Rough figures, taken from calculations and perturbed at random

According to approximate HSE06, the C-on-N substitution immediately neighbouring a single Al atom replacing B in hexagonal BN has an energy lowering upon pairing, Al_B(0) + C_N(+1) → Al_B–C_N(+1) of 0.49 eV.
At the approximate HSE06 level, Sn_int(+2) in silicon shows an energy barrier for diffusion (excluding formation) (in all three dimensions) of 1.3 eV.
At the approximate HSE06 level, a P atom occupying a Si site paired with Si in place of one N atom in β-Si3N4 (remark: some electrons of P_Si–Si_N(-3) may be the host's own; P_Si–Si_N can rearrange into a lower defect) shows a pair binding energy (P_Si(-2) + Si_N(-1) → P_Si–Si_N(-3)) of 3.27 eV.
At the approximate HSE06 level, migration of interstitial N in GaP [F-43m] (zinc-blende, charge 0, unpaired electrons: 1) shows a kinetic barrier to long-range diffusion (in all three dimensions) of 1.25 eV.
According to approximate HSE06, the Hf-on-La substitution directly beside the Ge-on-La substitution in hexagonal La2O3 (remark: the host may rearrange around Ge_La–Hf_La(0); the host may rearrange around Ge_La–Hf_La(-2)) has a transition level above valence band (0/-2) of 4.74 eV.
According to approximate HSE06, Ca on Ga's site next to N on O's site in β-Ga2O3 has a neutral binding energy of 1.15 eV.
According to approximate HSE06, a single In atom replacing Zn next to Ag substituting for Zn in wurtzite ZnO [P63mc] has a Fermi-level-dependent binding energy at mid-gap of 0.39 eV.
At the approximate HSE06 level, the B_Si-Cl_C complex in 4H-SiC shows a Fermi-level-dependent binding energy at the conduction band's bottom of 1.19 eV.
According to approximate HSE06, the N-on-O substitution next to the Hf_Si substitutional defect in quartz (SiO2) [P3221] has a E_C − ε(+2/+1) of 6.25 eV.
According to approximate HSE06, an interstitial H atom and N occupying one O site on neighbouring sites in Si2N2O [Cmc21] has a CBM-referenced depth of ε(0/-2) of 1.25 eV.
According to approximate HSE06, Sr substituting for Zr as a nearest neighbour of one Sr atom in place of a host Zr atom in monoclinic ZrO2 (remark: the host may rearrange around Sr_Zr–Sr_Zr(-2); the host may rearrange around Sr_Zr(0)) has a defect-pair binding energy for Sr_Zr(-2) + Sr_Zr(0) → Sr_Zr–Sr_Zr(-2) of 1.01 eV.
According to approximate HSE06, Mn on Ga's site next to interstitial N in wurtzite GaN has a (+1/0) level measured from the valence band maximum of 0.93 eV.
According to approximate HSE06, F on O's site next to a vacancy of Al in theta-Al2O3 has a binding energy associated with F_O(+1) + v_Al(0) → F_O–v_Al(+1) of 1.09 eV.
According to approximate HSE06, a vacancy on the Hf sublattice adjacent to a single H interstitial in Hf0.5Zr0.5O2 in hafnia's polar orthorhombic form, with Hf and Zr in alternate (001) planes (remark: the host may rearrange around v_Hf–H_i(+2); a lower state of v_Hf–H_i(+2) may be missing; v_Hf(0) can rearrange into a lower defect; the host may rearrange around v_Hf(0); v_Hf can rearrange into a lower defect) has an energy lowering upon pairing, v_Hf(0) + H_i(+1) + h⁺ → v_Hf–H_i(+2) of 1.97 eV.
At the approximate HSE06 level, the Ga_Mg-Ti_Mg complex in MgO [Fm-3m] shows a binding energy (positive if they attract) (Ga_Mg(+1) + Ti_Mg(+2) → Ga_Mg–Ti_Mg(+3)) of -0.94 eV.
At the approximate HSE06 level, Sn on In's site next to interstitial H in InGaZnO4 [P2/m] (an ordered alloy) (remark: at or just beyond a band edge in HSE06) shows a ε(+2/0) − E_V of 3.12 eV.
At the approximate HSE06 level, a nearest-neighbor pair of a vacant Ga site and Be replacing a Ga atom in cubic GaSb shows a binding energy (attraction positive) for Be_Ga(-1) + v_Ga(-1) → Be_Ga–v_Ga(-2) of -0.29 eV.
At the approximate HSE06 level, a V_S vacancy next to a vacant W site in bulk 2H-WS2 (remark: v_S–v_W(-3) may not be converged; at or just beyond a band edge in HSE06) shows an energy of the -2/-3 transition above the valence band top of 1.52 eV.
At the approximate HSE06 level, the N_O-N_O pair in ferroelectric orthorhombic HfO2 shows a transition level above valence band (+1/-2) of 3.47 eV.
At the approximate r2SCAN level, Sc substituting Y and migrating via a Y vacancy in the -3 charge state in rhombohedral YOF shows a kinetic barrier to long-range diffusion (within the (0 0 1) plane) of 2.92 eV.
At the approximate HSE06 level, a nearest-neighbor pair of a S atom occupying a Ge site and substitutional Ga on the Ge sublattice in diamond-cubic Ge [Fd-3m] shows a pair binding energy at total charge -1 of 0.99 eV.
At the approximate HSE06 level, a vacant gallium site beside a beryllium atom occupying a gallium site in zinc-blende GaAs [F-43m] (remark: Be_Ga–v_Ga(0) can rearrange into a lower defect; the host may rearrange around Be_Ga–v_Ga(0); Be_Ga–v_Ga can rearrange into a lower defect; v_Ga can rearrange into a lower defect) shows a neutral complex dissociation energy of -0.03 eV.
At the approximate HSE06 level, the C_O-H_i pair in bixbyite In2O3 shows a binding energy (positive if they attract) (C_O(+2) + H_i(+1) + 4 e⁻ → C_O–H_i(-1)) of 1.15 eV.
At the approximate HSE06 level, S substituting for C as a nearest neighbour of an interstitial C atom in cubic diamond (C) (remark: the host may rearrange around S_C–C_i(0)) shows a +1/0 level, VBM-referenced of 1.22 eV.